Ca3Co8Mn (R3m, rhombohedral), interchange of one Mn atom and one Ca atom, charge: 0 by ML-DFT (r2SCAN) -> ΔE for site exchange of a nearby atom pair 0.17 eV
NiTe3 (Pm-3m, cubic), interchange of one Te atom and one Ni atom, charge: 0 by ML-DFT (r2SCAN) -> ΔE for site exchange of a nearby atom pair 1.87 eV
Sr2Pt4MgGe3 (C2/m, monoclinic), interchange of one Mg atom and one Pt atom, charge: 0 by ML-DFT (r2SCAN) -> ΔE for site exchange of a nearby atom pair 0.97 eV
Cr4H14C12N2O (P-1, triclinic), interchange of one H atom and one C atom, charge: 0 by ML-DFT (r2SCAN) -> ΔE for site exchange of a nearby atom pair 0.98 eV
Pd6GaC4 (Cmcm, orthorhombic), interchange of one Ga atom and one Pd atom, charge: 0 by ML-DFT (r2SCAN) -> ΔE for site exchange of a nearby atom pair 1.85 eV
InGaP2 (I-42d), Ga and In on each other's sites, charge: 0 by ML-DFT (r2SCAN) -> ΔE for site exchange of a nearby atom pair 0.08 eV
Zr8Ti9AlAg2Ru3 (P4/mmm, tetragonal), interchange of one Ru atom and one Ti atom, charge: 0 by ML-DFT (r2SCAN) -> ΔE for site exchange of a nearby atom pair 0.30 eV
SrInB4 (P6/mmm), B and In on each other's sites, charge: 0 by ML-DFT (r2SCAN) -> ΔE for site exchange of a nearby atom pair 4.37 eV
YTi4N5 (C2/m, monoclinic), interchange of one Ti atom and one N atom, charge: 0 by ML-DFT (r2SCAN) -> ΔE for site exchange of a nearby atom pair 8.55 eV
LaCu3O6 (I41/a, tetragonal), interchange of one La atom and one Cu atom, charge: 0 by ML-DFT (r2SCAN) -> ΔE for site exchange of a nearby atom pair 3.85 eV
ZrAl2Si2Pb4O13 (P-1), Al and Si on each other's sites, charge: 0 by ML-DFT (r2SCAN) -> ΔE for site exchange of a nearby atom pair 0.83 eV
Cu2BeGeS4 (I-4, tetragonal), interchange of one Ge atom and one S atom, charge: 0 by ML-DFT (r2SCAN) -> ΔE for site exchange of a nearby atom pair 3.60 eV
BaRh3 (P3, trigonal), interchange of one Ba atom and one Rh atom, charge: 0 by ML-DFT (r2SCAN) -> ΔE for site exchange of a nearby atom pair 3.09 eV
Rb2CeCoO4 (I-4), Ce and Rb on each other's sites, charge: 0 by ML-DFT (r2SCAN) -> ΔE for site exchange of a nearby atom pair 2.13 eV
La3Ni4P4O2 (I4/mmm, tetragonal), interchange of one La atom and one P atom, charge: 0 by ML-DFT (r2SCAN) -> ΔE for site exchange of a nearby atom pair 5.67 eV
HgMgS2 (P-4m2, tetragonal), interchange of one Mg atom and one Hg atom, charge: 0 by ML-r2SCAN+rVV10 -> ΔE for site exchange of a nearby atom pair -0.06 eV
Li7VO6 (R3, rhombohedral), interchange of one Li atom and one V atom, charge: 0 by ML-DFT (r2SCAN) -> ΔE for site exchange of a nearby atom pair 2.28 eV
MgY2O4 (Pnma, orthorhombic), interchange of one Mg atom and one Y atom, charge: 0 by ML-DFT (r2SCAN) -> ΔE for site exchange of a nearby atom pair 1.07 eV
BaRu2H6 (Fd-3m, cubic), interchange of one Ba atom and one H atom, charge: 0 by ML-DFT (r2SCAN) -> ΔE for site exchange of a nearby atom pair 5.88 eV
Co2NbGa (Fm-3m, cubic), interchange of one Ga atom and one Nb atom, charge: 0 by ML-DFT (r2SCAN) -> ΔE for site exchange of a nearby atom pair 2.01 eV
Al4Ge3O12 (P-1, triclinic), interchange of one Al atom and one Ge atom, charge: 0 by ML-DFT (r2SCAN) -> ΔE for site exchange of a nearby atom pair 0.24 eV
TlV3O8 (Cmcm, orthorhombic), interchange of one V atom and one Tl atom, charge: 0 by ML-DFT (r2SCAN) -> ΔE for site exchange of a nearby atom pair 3.49 eV
Ba4TiO6 (R-3c, rhombohedral), interchange of one Ba atom and one Ti atom, charge: 0 by ML-DFT (r2SCAN) -> ΔE for site exchange of a nearby atom pair 3.57 eV
CsAu2Bi2 (I4/mmm), Au and Cs on each other's sites, charge: 0 by ML-DFT (r2SCAN) -> ΔE for site exchange of a nearby atom pair 2.54 eV
FePt (iron platinum) (P4/mmm, tetragonal), interchange of one Fe atom and one Pt atom, charge: 0 by ML-DFT (r2SCAN) -> ΔE for site exchange of a nearby atom pair 0.93 eV
MgRh (Pm-3m, cubic), interchange of one Mg atom and one Rh atom, charge: 0 by ML-DFT (r2SCAN) -> ΔE for site exchange of a nearby atom pair 1.48 eV
TlGdS2 (R-3m, rhombohedral), interchange of one Gd atom and one Tl atom, charge: 0 by ML-r2SCAN+rVV10 -> ΔE for site exchange of a nearby atom pair 2.02 eV
Li12Ag6In (C222, orthorhombic), interchange of one In atom and one Ag atom, charge: 0 by ML-DFT (r2SCAN) -> ΔE for site exchange of a nearby atom pair -0.11 eV
BePtSe3 (P63/mmc, hexagonal), interchange of one Be atom and one Pt atom, charge: 0 by ML-r2SCAN+rVV10 -> ΔE for site exchange of a nearby atom pair 1.33 eV
Nb4SnB3 (P63/mmc), Nb and B on each other's sites, charge: 0 by ML-DFT (r2SCAN) -> ΔE for site exchange of a nearby atom pair 6.41 eV
Ca5Al2 (Ibam, orthorhombic), interchange of one Al atom and one Ca atom, charge: 0 by ML-DFT (r2SCAN) -> ΔE for site exchange of a nearby atom pair 1.97 eV
Hf3ZrC3N (Pm-3m, cubic), interchange of one Hf atom and one N atom, charge: 0 by ML-DFT (r2SCAN) -> ΔE for site exchange of a nearby atom pair 11.38 eV